Surrogate-model predictions for real and hypothetical materials

tetragonal BaAuSnGe2 (I4mm) was studied in ML-DFT (r2SCAN), where its unscreened plasma energy (minimum over polarisation directions) equals 2.43 eV.